ML estimates for materials that may not exist (not calculations)

compound, space group, method, result
monoclinic MnSn3RuO9, "P2_1/c, #14", ML-HSE06, hole mass 4.6 m_e
orthorhombic Ga3PSe3, "Cmc2_1, #36", ML-HSE06, electronic permittivity 7.36